Output of a DFT surrogate for real and hypothetical materials (not first-principles results)

When Ac5Tc2O12 [C2/m] is calculated with ML-r2SCAN, the cohesive energy is 6.47 eV/atom.

We ran ML-r2SCAN on Ti6Ta8Be15 [Fm-3m] and found that its cohesive energy is 5.28 eV/atom.